ML estimates for real and hypothetical materials (not first-principles results).

Compound & Symmetry & Functional & Result \\
\hline
rubidium sodium rhenium hydride (RbNaReH9) & Pnma & ML-r²SCAN & hole effective mass 8.3 m0 \\
Rb3ZrF7 & Cm & ML-r²SCAN & hole effective mass 28.1 m0 \\
ZrC5H5F3 & P-1 & ML-r2SCAN+rVV10 & hole effective mass 3.03 m0 \\
sodium aluminum fluoride (NaAlF4) & P2_1/c & ML-r²SCAN & hole effective mass 10.6 m0 \\
Na6Ca3ZrTe3Se5 & P2_1/m & ML-r2SCAN+rVV10 & hole effective mass 0.76 m0 \\
Cu3OF5 & P-1 & ML-r²SCAN & hole effective mass 6.9 m0 \\
calcium vanadium fluoride (CaVF6) & P-1 & ML-r2SCAN+U & hole effective mass 19.7 m0 \\
rubidium thorium sulfide (Rb2ThS3) & C2/m & ML-r2SCAN+rVV10 & hole effective mass 3.5 m0 \\
Rb4Pu3Cr2Tc3O24 & C2/m & ML-r2SCAN+U & hole effective mass 11.9 m0 \\
tetragonal CsAgCl2 & - & ML-r2SCAN+rVV10 & hole effective mass 1.58 m0 \\
K3Ta2SnGeAsSe15 & I4mm & ML-r2SCAN+rVV10 & hole effective mass 2.40 m0 \\
MnNaAsF6 & R-3m & ML-r²SCAN & hole effective mass 11.9 m0 \\
Tl12V3Fe2Br6Cl24 & F222 & ML-r2SCAN+U+rVV10 & hole effective mass 3.01 m0 \\
thallium yttrium mercury telluride (TlYHgTe3) & R-3 & ML-r2SCAN+rVV10 & hole effective mass 0.43 m0 \\
strontium phosphide (Sr5P8) & C2/m & ML-r²SCAN & hole effective mass 0.81 m0 \\
Li2Sn2ThS5 & C2/m & ML-r2SCAN+rVV10 & hole effective mass 0.50 m0 \\
Bi6BaO4(PO4)4 & P-1 & ML-r²SCAN & hole effective mass 6.2 m0 \\
copper calcium tantalum oxide (CuCa2Ta2O8) & C2/c & ML-r²SCAN & hole effective mass 8.1 m0 \\
Cu[B(OH)4]Br & P4/n & ML-r²SCAN & hole effective mass 3.9 m0 \\
TlIBr4 & C2/c & ML-r2SCAN+rVV10 & hole effective mass 2.64 m0 \\
lithium gold indium sulfide (Li3AuIn4S8) & P1 & ML-HSE06 with spin-orbit coupling where it matters, averaged at 300 K, over all directions & HSE06 mean hole effective mass mh* 1.32 m0 \\
calcium aluminum telluride (CaAl2Te4) & I422 & ML-r2SCAN+rVV10 & hole effective mass 0.54 m0 \\
K10In7Br16Cl & I4/mmm & ML-r2SCAN+rVV10 & hole effective mass 0.49 m0 \\
colquiriite-type LiCaCrF6 & - & ML-r2SCAN+U & hole effective mass 36 m0 \\